Machine-learning estimates, not calculations

## P-62m Pd2Si(0001) on P63/mmc Al5C3N(0001)
ML-r2SCAN+rVV10 results
remark: this method failed a lab check: work of separation
W_sep: 2 J m-2

## Cmcm TiSi2(021) on P63/mmc Co(10-10)
ML-r2SCAN+rVV10 results
W_sep: 3.55 J m-2

## Nb2Se (001) [C2/m]/CuInSe2 (110) [I-42d] stack
ML-r2SCAN+rVV10 results
remark: this method failed a lab check: work of separation
W_sep: 0.72 J m-2

## GeO2 (100) [P42/mnm]/AlSb (100) [F-43m] stack
ML-r2SCAN+rVV10 results
W_sep: 1.19 J m-2

## CaZn2As2 (0001) [P-3m1]/Zr3GeO8 (001) [I-42m] stack
ML-r2SCAN+rVV10 results
W_sep: 0.79 J m-2

## SiGe (110) [F-43m]/LaAlO3 (10-14) [R-3c] stack
ML-r2SCAN+rVV10 results
W_sep: 2.24 J m-2

## Pmn21 WTe2(001) on I4/m CsAgO(110)
ML-r2SCAN+rVV10 results
remark: this method failed a lab check: work of separation
W_sep: 0.37 J m-2

## ScGe2 (021) [Cmcm]/Nb3B4 (001) [Immm] stack
ML-r2SCAN+rVV10 results
W_sep: 3.71 J m-2

## Fm-3m Pt(110) on P-3m1 Ba5Nb4O15(0001)
ML-r2SCAN+rVV10 results
remark: this method failed a lab check: work of separation
W_sep: 0.95 J m-2

## CaF2 (110) [Fm-3m]/LiH (100) [Fm-3m] stack
ML-r2SCAN+rVV10 results
W_sep: 0.67 J m-2

## YZn (110) [Pm-3m]/TiW (111) [Fd-3m] [bcc (111)] stack
ML-r2SCAN+rVV10 results
W_sep: 3.13 J m-2

## Pnma SrRuO3(010) on Pm-3m PrHg(110)
ML-r2SCAN+rVV10 results
W_sep: 4.04 J m-2